Source of all values: a machine-learned model estimating the named method's output, not calculations or measurements. Some random noise has been added.

Using ML-predicted r2SCAN, we find that the relaxed separation work for the Ba(110)-on-rock salt-type VC(110) interface carrying 2.8e14 atoms/cm² of B (remark: not checked against measurements) is 1.6 J/m2.
The ML-predicted HSE06 data give the pair binding energy (neutral charge states, negative if unbound) for the nearest-neighbour pair of Zn at a site normally held by Sc and S substituting for O in bixbyite Sc2O3 as about 1.22 eV.
ML-predicted HSE06 | the complex formed when the B interstitial joins a complex of one vacancy and three S on adjoining lattice sites in silicon (remark: all defects neutral) | interstitial-to-cluster binding energy | 1.84 eV
Note on silicon with a single Ru atom replacing Si sitting right next to an interstitial Au atom: pair binding energy (neutral charge states, negative if unbound) with ML-predicted HSE06 is 1.8 eV.
Using ML-predicted r2SCAN, we find that the segregation energy (best interface site versus semiconductor bulk, negative values favour pile-up) for the Li interstitial where Ti3Sb meets Si(001) (remark: an idealized interface) is -0.5 eV.
Question: For a pair of adjacent defects in HfZrO4 (Pc) comprising substitutional Si on the Zr site and the Cu_Hf substitutional defect (remark: all defects neutral), what is the pair binding energy in ML-predicted HSE06? Answer: 0.47 eV.
For reference, the ML-predicted HSE06 binding energy (neutral pair relative to its separate neutral parts, positive if bound) for a single Mg atom replacing Ge and substitutional Au on the Ge site on neighbouring sites in Ge (Fd-3m) is 0.82 eV.
In the ML-predicted HSE06 description of a pair of adjacent defects in tetragonal SrTiO3 comprising C substituting for O and the In-on-Ti substitution, the binding energy (drop in energy from two distant neutral defects to one neutral pair) is about -0.4 eV.
The short answer is that the ML-predicted r2SCAN segregation energy (minimum dopant energy over interface sites minus its energy within the semiconductor) for an extra Pd atom between lattice sites at the interface that Si(110) forms with Na (remark: an idealized interface) is about -1.53 eV.
With ML-predicted HSE06, the pairing energy (isolated neutral defects minus neutral pair, positive if bound) for substitutional In on the Si site next to interstitial Ru in Si (Fd-3m) is 1.62 eV.
With the ML-predicted HSE06 functional, the binding energy for the nearest-neighbour configuration of a single Fe atom replacing Si and one Ga atom in place of a host Si atom in SiGe, ordered as zinc blende (the real alloy is random) (remark: all defects neutral) works out to about 0.7 eV.
The ML-predicted r2SCAN prediction for the dopant segregation energy (positive if the dopant prefers the semiconductor interior to every interface site) of the LaSe/Si(111) interface with an extra Na atom between lattice sites (remark: an idealized interface) is about -2.4 eV.
Going by ML-predicted HSE06, the pair binding energy for one Mg atom in place of a host Si atom as a nearest neighbour of the H-on-Si substitution in SiGe, ordered as zinc blende (the real alloy is random) (remark: all defects neutral) should be 1.1 eV.
For the defect binding energy (pair and separate parts all uncharged, positive means bound) of a single As vacancy as a nearest neighbour of an extra Ni atom between lattice sites in AlAs (F-43m), ML-predicted HSE06 yields 2.6 eV.
The ML-predicted HSE06 defect-pair binding energy (all species neutral, positive for attraction) for the nearest-neighbour configuration of the Na interstitial and Al at a site normally held by Si in SiGe, ordered as zinc blende (the real alloy is random) is 1.41 eV.
